None of the values below was calculated or measured; each is a machine-learned estimate of what the named method would yield. Some random noise has been added.

In the case of the defect formed when the O monovacancy captures a single Cr interstitial in ZrO2, the neutral complex binding energy from estimated HSE06 is 1.23 eV.
For C at a site normally held by O directly beside substitutional Hf on the Ti site in TiO2 (I41/amd), the estimated HSE06 pair dissociation energy (energy needed to split the neutral pair into isolated neutral defects) is -0.4 eV.
Within the estimated HSE06 approximation, the pair binding strength (energy by which the neutral pair lies below its separate neutral constituents) for one In atom in place of a host Ga atom in the first coordination shell of a single Na interstitial in zinc-blende GaAs takes the value 0.5 eV.
Note that the estimated HSE06 binding energy (cost of moving the two defects far apart, all species neutral) for the C interstitial next to an interstitial Ru atom in silicon is 1.4 eV.
Estimated HSE06 | a vacancy with one Sn and two Bi on neighbouring lattice sites in Si | overall cluster binding energy (all species neutral, positive when more stable than the fully separated parts) | 4.6 eV
Method: estimated r2SCAN; property: dopant segregation energy; structure: Gd3Si5 on SiGe(001) with Nb at an interstitial site at the interface (remark: an idealized interface); value: -1.97 eV.
Note on Nb at an interstitial site at an interface site in the Ca5Ge3/Si(110) stack (remark: an idealized interface): bulk-to-interface segregation energy with estimated r2SCAN is about -0.7 eV.
Within estimated HSE06, the interstitial trapping energy (energy before capture minus energy after, neutral charge states throughout) for the Na interstitial attached to a monovacancy with four Ge substituted in its first shell in silicon comes to 2.11 eV.
We report the estimated HSE06 binding energy (cost of moving the two defects far apart, all species neutral) for a complex of Ge substituting for Sn and an interstitial S atom at nearest-neighbour separation in SnO as 0.5 eV.
For the nearest-neighbour configuration of Bi at a site normally held by Si and an extra Na atom between lattice sites in SiO2 (P3221), the estimated HSE06 neutral binding energy (referenced to the two isolated neutral defects, positive if pairing is favoured) is about 2.7 eV.
Applied to the P-on-Ge substitution placed at the amorphous PrYO3-on-Ge(001) interface (remark: an idealized interface; a learned potential made the glass), estimated r2SCAN gives the bulk-to-interface segregation energy as about -1.0 eV.
Note that the estimated r2SCAN work of separation for a layer of Au(001) on a substrate of NiGe(011) (MnP structure) with 8.4e14 atoms/cm² of H sandwiched between them (remark: not checked against measurements) is about 1.2 J/m2.
At the estimated r2SCAN level, the work of separation after relaxation for Ru(0001)/TaN(11-20) (ε-TaN structure) with 1/2 ML of C between film and substrate (remark: not checked against measurements) is 2.11 J/m².
